{"compound": "Hf2RuPt5", "space_group": "Pbam", "method": "ML-DFT-r2SCAN", "plasma frequency [eV]": 3.78}
{"compound": "MgBeAl3BO8", "space_group": "Pmn2_1, #31", "method": "ML-DFT-HSE06", "electronic permittivity": 2.89}
{"compound": "CsRu(CN)3", "space_group": "I-43m, #217", "method": "ML-r2SCAN+rVV10", "hole mass [m_e]": 1.96}
{"compound": "AuGaTe2", "space_group": "I-42m, #121", "system": "Zn substituting for Ga", "method": "ML-r2SCAN with HSE06 band edges", "remark": "further charges may be stable", "transition level above valence band (0/-1) [eV]": 0.02}
{"compound": "amorphous Hf-Y-O-N (cation ratio Hf:Y = 61:39, N/(N+O) = 0.5)", "method": "ML-r2SCAN+rVV10", "remark": "a learned potential made the glass", "Young's modulus [GPa]": 135}
{"compound": "Ca5AlCu5PS8", "space_group": "P-1, #2", "system": "missing Cu atom", "method": "ML-DFT-HSE06", "remark": "further charges may be stable", "transition level above valence band (0/-1) [eV]": 0.11}
{"compound": "Ca2NiN2", "space_group": "I4/mmm, #139", "method": "ML-DFT-r2SCAN", "hole mass [m_e]": 1.81}
{"compound": "Ti2ZnSn2O9", "space_group": "Iba2, #45", "method": "ML-r2SCAN, quasi-harmonic to first order", "mean linear thermal expansion at 300 K by r2SCAN [10⁻⁶/K]": 6.0}
{"compound": "monolayer BiOI on Td-WTe2", "method": "ML-r2SCAN+rVV10", "unrelaxed work of separation [J/m²]": 0.21}
{"compound": "amorphous Zr0.66Si0.27Ta0.07Ox", "method": "ML-r2SCAN+rVV10", "remark": "a learned potential made the glass", "Young's modulus [GPa]": 111}
{"compound": "amorphous Ga26In20Te54", "method": "ML-r2SCAN+rVV10", "remark": "a learned potential made the glass", "density [g/cm³]": 5.56}
{"compound": "Y3Fe7SnPt13", "space_group": "R-3m, #166", "method": "ML-DFT-r2SCAN", "shear modulus [GPa]": 68}
{"compound": "K2SiCl6 (0001) surface", "space_group": "P-3m1, #164", "method": "ML-DFT-r2SCAN", "ionization energy [eV]": 6.93}
{"compound": "amorphous Hf-Zr-O-N (cation ratio Hf:Zr = 77:23, N/(N+O) = 0.5)", "method": "ML-r2SCAN+rVV10", "remark": "a learned potential made the glass", "formation energy [eV/atom]": -2.69}
{"compound": "Sc5Si3 on 3C-SiC(001)", "method": "ML-r2SCAN with HSE06 band edges", "remark": "this method failed a lab check", "electron barrier [eV]": 0.25}
{"compound": "Ca7(CN2)3F8", "space_group": "P2_1, #4", "method": "ML-DFT-r2SCAN", "estimated band gap [eV]": 4.37}
{"compound": "Sr2TbFeO6", "space_group": "C2/m, #12", "method": "ML-r2SCAN+U", "shear modulus [GPa]": 59}
{"compound": "Na2Fe2OSe2", "space_group": "I4/mmm", "system": "(211) surface", "method": "ML-DFT-r2SCAN", "surface energy [J/m²]": 0.49}
{"compound": "Ba2Cu3Bi5 (021) surface", "space_group": "Ibam, #72", "method": "ML-DFT-r2SCAN", "work function [eV]": 3.73}
{"compound": "KBa3Sn2TaO10", "space_group": "I4mm, #107", "method": "ML-DFT-r2SCAN", "hole mass [m_e]": 2.17}
{"compound": "Ba3Rh2HfO9", "space_group": "P-3m1, #164", "method": "ML-DFT-r2SCAN", "bulk modulus [GPa]": 170}
{"compound": "Y5Br6", "space_group": "I-42m, #121", "method": "ML-r2SCAN+rVV10", "shear modulus [GPa]": 17.4}
{"compound": "NiAl(110)/BiOCl(001) (matlockite type) interface", "method": "ML-r2SCAN+rVV10 with HSE06 band edges", "electron barrier [eV]": 0.31}
{"compound": "MgFePt2", "space_group": "C2", "method": "ML-DFT-r2SCAN", "plasma frequency [eV]": 4.69}
{"compound": "V3ZnB8", "space_group": "P6/mmm, #191", "method": "ML-DFT-r2SCAN", "plasma frequency [eV]": 3.59}
{"compound": "Si6P", "space_group": "R-3m, #166", "method": "ML-DFT-r2SCAN", "remark": "without LO-TO splitting", "highest zone-center phonon [cm⁻¹]": 521}
{"compound": "SrTi2O5", "space_group": "C2, #5", "method": "ML-r2SCAN, quasi-harmonic to first order", "mean linear thermal expansion at 300 K by r2SCAN [10⁻⁶/K]": 9.5}
{"compound": "Pd", "space_group": "Fm-3m", "system": "dilute W solute", "method": "ML-DFT-r2SCAN", "heat of solution from its element [eV]": -0.84}
{"compound": "BiWTe3 (0001) surface", "space_group": "R-3, #148", "method": "ML-r2SCAN+rVV10", "ionization energy [eV]": 4.70}
{"compound": "HgMnF6", "space_group": "R-3, #148", "method": "ML-r2SCAN+U", "hole mass [m_e]": 4.2}
{"compound": "SrHf0.25Ge0.75O3/CaSnO3 heterostructure on a (001) SrTiO3 substrate", "method": "an ML model of a dielectric-dependent hybrid + SOC", "remark": "this method failed a lab check", "hole barrier from the first layer into the second [eV]": 0.71}
{"compound": "P3121 GeO2(10-10) on P63/mmc MoTe2(0001)", "method": "ML-r2SCAN+rVV10 with HSE06 band edges", "valence offset (film less substrate) [eV]": -3.70}